## C16H10Br2F4P6O2 (space group No. 2)
ML-r2SCAN+rVV10 results
predicted volume deformation potential of the band gap aV: 1.02 eV

## BiGa2BTe6 (space group No. 15)
ML-r²SCAN results
predicted volume deformation potential of the band gap aV: 2.41 eV

## CaLaTiWO6 (space group No. 7)
ML-r2SCAN+U results
predicted volume deformation potential of the band gap aV: 1.91 eV

## palladium(IV) fluoride (PdF4) (space group No. 65)
ML-r2SCAN+rVV10 results
predicted volume deformation potential of the band gap aV: 0.14 eV

## ordered MgSe0.75S0.25 (space group No. 215)
ML-r²SCAN results
predicted volume deformation potential of the band gap aV: -4.59 eV

## C12H18O2 (space group No. 2)
ML-r2SCAN+rVV10 results
predicted volume deformation potential of the band gap aV: 1.16 eV

## ordered Ba0.5Sr0.5TiCdO4 (space group No. 115)
ML-r²SCAN results
predicted volume deformation potential of the band gap aV: -2.07 eV

## Na2ZnW2O8 (space group No. 2)
ML-r²SCAN results
predicted volume deformation potential of the band gap aV: 1.14 eV

## AgNbO4 (space group No. 88)
ML-r²SCAN results
predicted volume deformation potential of the band gap aV: -1.18 eV

## Ca3Y4Zn2PbSe12 (space group No. 87)
ML-r2SCAN+rVV10 results
predicted volume deformation potential of the band gap aV: 2.85 eV

## SrNi3(CO3)4 (space group No. 155)
ML-r2SCAN+U results
predicted volume deformation potential of the band gap aV: -2.85 eV

## Ra4InNbO8 (space group No. 65)
ML-r²SCAN results
predicted volume deformation potential of the band gap aV: -0.21 eV